Machine-learning estimates, not calculations

compound & functional & remark & work of separation W_sep [J/m²] \\
\hline
P-3m1 Ni2In3(10-10) on P6/mmm ThIr5(11-21) & surrogate r²SCAN+rVV10 & - & 3.7 \\
Fd-3m NdMg2(111) on P63/mmc Ti3SiC2(0001) & surrogate r²SCAN+rVV10 & - & 3.4 \\
SnSe(100) [Pnma] with an InGaAs₂(100) [P4̄m2] [zincblende (110)] overlayer & surrogate r²SCAN+rVV10 & - & 0.4 \\
RuAl₂(001) [Fddd] with a ZrW₂(111) [Fd3̄m] overlayer & surrogate r²SCAN+rVV10 & this method failed a lab check: work of separation & 4.4 \\
Ta₃B₂(100) [P4/mbm] with a PtSn(101̄1) [P6₃/mmc] overlayer & surrogate r²SCAN+rVV10 & - & 3.7 \\
Cu(110) [Fm3̄m] with a TaTe₂(201̄) [C2/m] overlayer & surrogate r²SCAN+rVV10 & - & 1.2 \\
F-43m NdPdBi(110) on Fm-3m KBr(100) & surrogate r²SCAN+rVV10 & - & 0.5 \\
SrF₂(110) [Fm3̄m] with a MoSi₂(101) [I4/mmm] overlayer & surrogate r²SCAN+rVV10 & this method failed a lab check: work of separation & 0.6 \\
Mo₃Te₄(101̄1) [R3̄] with a VTc(111) [Pm3̄m] overlayer & surrogate r²SCAN+rVV10 & - & 2.4 \\
Be(0001) [P6₃/mmc] with a PtCoO₂(112̄0) [R3̄m] overlayer & surrogate r²SCAN+rVV10 & - & 3.1 \\
BaCu₄S₃(021) [Cmcm] with a PdHg(111) [P4/mmm] overlayer & surrogate r²SCAN+rVV10 & this method failed a lab check: work of separation & 1.5 \\
Nd₂O₂S(0001) [P3̄m1] with a BiOI(001) [P4/nmm] overlayer & surrogate r²SCAN+rVV10 & - & 0.3 \\